Estimates from a network trained on simulations for possibly hypothetical materials (not calculations).

Crystal  Symmetry  Functional  Result
monoclinic NiBa2Ge  C2, monoclinic  ML-r²SCAN+rVV10  incompressibility 21.0 GPa
Na2Mn2TlInCl12  P21  ML-r²SCAN+rVV10  estimated band-gap energy 0.97 eV